Approximate values: calculated results with some random noise added.

What does approximate dielectric-dependent hybrid + spin-orbit coupling give for the electron barrier from the first layer into the second layer of a KNb₀.₂₅Sb₀.₇₅O₃/calcium stannate heterostructure on a (001) LaGa₀.₇₅Lu₀.₂₅O₃ substrate (remark: this method failed a lab check: barrier for electrons)? 1.40 eV.
Evaluating the electron barrier from the first layer into the second layer for an Al₀.₂₅Ga₀.₇₅As/Al₀.₅₆₂₅Ga₀.₄₃₇₅As heterostructure on a (001) GaAs substrate with approximate HSE06 + spin-orbit coupling gives 0.07 eV.
What does approximate HSE06 + spin-orbit coupling give for the electron barrier from the first layer into the second layer of an In₀.₃₇₅Ga₀.₆₂₅As/In₀.₄₃₇₅Ga₀.₅₆₂₅As₀.₇₅Sb₀.₂₅ heterostructure on a (001) InP substrate? 0.06 eV.
Approximate HSE06 + spin-orbit coupling predicts the electron barrier from the first layer into the second layer for an In₀.₇₅Ga₀.₂₅Sb/In₀.₈₇₅Al₀.₁₂₅Sb heterostructure on a (001) InSb substrate (remark: a layer has next to no gap) to be 0.44 eV.
Approximate HSE06 + spin-orbit coupling predicts the electron barrier from the first layer into the second layer for an aluminum antimonide/Al₀.₃₁₂₅Ga₀.₆₈₇₅Sb heterostructure on a (001) GaSb substrate to be -0.16 eV.
With approximate HSE06 + spin-orbit coupling, the electron barrier from the first layer into the second layer for an In₀.₅Ga₀.₅Sb/indium antimonide heterostructure on a (001) In₀.₈₁₂₅Ga₀.₁₈₇₅Sb substrate (remark: a layer has next to no gap) is 0.17 eV.
With approximate dielectric-dependent hybrid + spin-orbit coupling, the electron barrier from the first layer into the second layer for SrZr0.25Ti0.75O3/K0.5Na0.5SbO3 on K0.5Na0.5SbO3(001) (remark: this method failed a lab check: barrier for electrons) is -2.01 eV.
The table lists the approximate dielectric-dependent hybrid + spin-orbit coupling electron barrier from the first layer into the second layer for a β-Al₀.₂₅Ga₁.₇₅O₃/β-Al₁.₂₅In₀.₅Ga₀.₂₅O₃ heterostructure on a (010) β-Al₀.₂₅Ga₁.₇₅O₃ substrate as 0.2 eV.
